Approximate values from a learned model.

PtAl2Mg3 [Cmmm] | ML-r²SCAN | bare plasma frequency ω_pl: 6.6 eV
Ti5Ta2Rh [Fmm2] | ML-r²SCAN | bare plasma frequency ω_pl: 3.5 eV